Estimates for ideal, clean interfaces

{"compound": "Pt (111)/HoAuSn (110) junction", "method": "estimated r2SCAN+rVV10", "remark": "this method failed a lab check: work of separation", "work of separation W_sep [J m-2]": 3.61}
{"compound": "Fm-3m ScB12(100) on Fd-3m NdPt2(110)", "method": "estimated r2SCAN+rVV10", "work of separation W_sep [J m-2]": 3.44}
{"compound": "NbSe2 (0001)/TiSi2 (111) [Fddd] junction", "method": "estimated r2SCAN+rVV10", "work of separation W_sep [J m-2]": 0.76}
{"compound": "Ni3Si (110)/ZnF2 (101) junction", "method": "estimated r2SCAN+rVV10", "remark": "this method failed a lab check: work of separation", "work of separation W_sep [J m-2]": 1.21}
{"compound": "Ti-ended TiB2 (0001) (aluminium diboride structure)/Sc (0001) interface", "method": "estimated r2SCAN+rVV10", "remark": "this method has passed no lab check, and failed one on pairs that react", "work of separation W_sep [J m-2]": 3.45}
{"compound": "YPd3 (110)/Ge (110) junction", "method": "estimated r2SCAN+rVV10", "remark": "this method failed a lab check: work of separation", "work of separation W_sep [J m-2]": 3}
{"compound": "Pd4S (100)/HfMo2 (110) junction", "method": "estimated r2SCAN+rVV10", "work of separation W_sep [J m-2]": 5}
{"compound": "ZrSi2 (021)/V (111) junction", "method": "estimated r2SCAN+rVV10", "work of separation W_sep [J m-2]": 4.5}
{"compound": "YNi2 (111)/TaN (10-10) [P-62m] junction", "method": "estimated r2SCAN+rVV10", "work of separation W_sep [J m-2]": 4.29}
{"compound": "TiAlN2 (001) [rock salt (100)]/AgGaS2 (101) junction", "method": "estimated r2SCAN+rVV10", "remark": "this method failed a lab check: work of separation", "work of separation W_sep [J m-2]": 1.56}
{"compound": "Ir2Si (100)/GaP (100) junction", "method": "estimated r2SCAN+rVV10", "remark": "this method failed a lab check: work of separation", "work of separation W_sep [J m-2]": 3.82}
{"compound": "TbZn (110)/Mo3Ge (100) junction", "method": "estimated r2SCAN+rVV10", "work of separation W_sep [J m-2]": 3.37}
{"compound": "P-4m2 Si3Ge(112) [diamond structure (110)] on P42/mnm MgF2(100)", "method": "estimated r2SCAN+rVV10", "work of separation W_sep [J m-2]": 0.36}
{"compound": "TiC (100)/RhSi (110) junction", "method": "estimated r2SCAN+rVV10", "work of separation W_sep [J m-2]": 2.31}
{"compound": "ZrC (110) (rock salt structure)/Ag (111) interface", "method": "estimated r2SCAN+rVV10", "remark": "this method has passed no lab check, and failed one on pairs that react", "work of separation W_sep [J m-2]": 2.59}
{"compound": "Ag2F (10-10)/HoRh (111) junction", "method": "estimated r2SCAN+rVV10", "work of separation W_sep [J m-2]": 3.14}